Estimated by a model fitted to DFT

According to ML-estimated r2SCAN+rVV10, the Pm-3m HfRu(100)/Fm-3m DyH2(111) interface has an interfacial work of separation of 3.04 J/m^2.

According to ML-estimated r2SCAN+rVV10, Fd-3m LaPt2(110) on P6/mmm ScB2(0001) has an interfacial work of separation of 4.1 J/m^2.